Estimates for ideal, clean interfaces

{"formula": "Cmcm V2B3(010) on P63/mmc Ti3SiC2(10-12)", "xc": "estimated r²SCAN+rVV10", "work of separation [J/m²]": 4.4}
{"formula": "hexagonal ZnO (112̄0) on a PbFCl-type CaHBr (001) substrate", "xc": "estimated r²SCAN+rVV10", "work of separation [J/m²]": 0.6}
{"formula": "film of Sc (0001) on TaC (110)", "xc": "estimated r²SCAN+rVV10", "remark": "this method has passed no lab check, and failed one on pairs that react", "work of separation [J/m²]": 5}
{"formula": "C15 HfMo₂ (110) on a C15 YPt₂ (110) substrate", "xc": "estimated r²SCAN+rVV10", "work of separation [J/m²]": 4.7}
{"formula": "fcc Pb (100) on a B2 VTc (111) substrate", "xc": "estimated r²SCAN+rVV10", "work of separation [J/m²]": 2.7}
{"formula": "fcc Cu (111) on a cubic AlAs (110) substrate", "xc": "estimated r²SCAN+rVV10", "remark": "this method failed a lab check: work of separation", "work of separation [J/m²]": 1.7}
{"formula": "film of Co (0001) on zinc blende-structured SiC (110)", "xc": "estimated r²SCAN+rVV10", "remark": "this method failed its lab check", "work of separation [J/m²]": 3.5}
{"formula": "P-6m2 LiPd(10-10) on Fm-3m SrF2(111)", "xc": "estimated r²SCAN+rVV10", "remark": "this method failed a lab check: work of separation", "work of separation [J/m²]": 0.6}